## KDyS2 (potassium dysprosium sulfide) (R-3m), As-for-S substitution (As_S)
ML-r²SCAN+rVV10 with HSE06 band edges results
remark: further charges may be stable; 4f levels left out
(+/0) level relative to the valence band maximum: 0.83 eV